Calculated results with some random noise added

Calculations on the B_Al-O_N pair in wurtzite AlN with approximate HSE06 yield an equilibrium binding energy at the conduction band's bottom of 1.63 eV.
Calculations on a complex of one Zn atom in place of a host Al atom and substitutional Cl on the O site at nearest-neighbour separation in α-Al2O3 with approximate HSE06 yield a reaction energy gain for Cl_O(+1) + Zn_Al(+1) → Cl_O–Zn_Al(+2) of 0.74 eV.